Estimated by a model fitted to DFT

Q: What does ML-r²SCAN+rVV10 give for ZrTe(10-10) on top of TaN(10-11) (P-62m)?
A: The interface separation energy is 0.8 J m-2.